lithium ozonide [Imm2] | ML-r²SCAN | zero-point vibrational energy (ZPVE) 73.5 meV atom⁻¹